Estimates for ideal, clean interfaces

* ε-GaSe(0001) grown on MnF2(100): ML-estimated r2SCAN+rVV10 ideal work of separation (W_sep) 0.24 J m⁻²
* HfGeO4(001) grown on BaSiF6(10-10): ML-estimated r2SCAN+rVV10 ideal work of separation (W_sep) 0.52 J m⁻²
* NiSi2(111) grown on Na(111): ML-estimated r2SCAN+rVV10 ideal work of separation (W_sep) 1.39 J m⁻²
* LaOS(110) grown on Sm2O2S(01-11): ML-estimated r2SCAN+rVV10 ideal work of separation (W_sep) 0.82 J m⁻²
* Im-3m W(100) on Fm-3m NaCl(100): ML-estimated r2SCAN+rVV10 (remark: this method failed a lab check: work of separation) ideal work of separation (W_sep) 0.47 J m⁻²
* Na(110) grown on SrGa4(103): ML-estimated r2SCAN+rVV10 ideal work of separation (W_sep) 0.93 J m⁻²
* P43212 ZnP2(001) on I41/a HfGeO4(001): ML-estimated r2SCAN+rVV10 ideal work of separation (W_sep) 0.83 J m⁻²
* P63/mmc Ti2GaC(0001) on I-42d CuGaS2(101): ML-estimated r2SCAN+rVV10 (remark: this method failed a lab check: work of separation) ideal work of separation (W_sep) 3.27 J m⁻²
* ZrS3(001) grown on RuSb2(010): ML-estimated r2SCAN+rVV10 ideal work of separation (W_sep) 0.29 J m⁻²
* Sn(100)/LiF(110) interface: ML-estimated r2SCAN+rVV10 (remark: this method failed a lab check: a work of adhesion's change between two substrates) separation work 0.33 J m⁻²
* Ta2AlC(0001) grown on LaRh2(100): ML-estimated r2SCAN+rVV10 ideal work of separation (W_sep) 4.5 J m⁻²
* Cmcm TaB(111) on P63mc Ru7B3(10-10): ML-estimated r2SCAN+rVV10 ideal work of separation (W_sep) 5.26 J m⁻²